Learned estimates of DFT results for real and hypothetical materials (not calculations):

Formula	Functional	Remark	EWF [eV]
Sr3Cu/Al2O3	ML-r2SCAN	a learned potential made the glass; this method failed a lab check	3.3
Hf3V on amorphous Al2O3	ML-r2SCAN	a learned potential made the glass; this method failed a lab check	3.6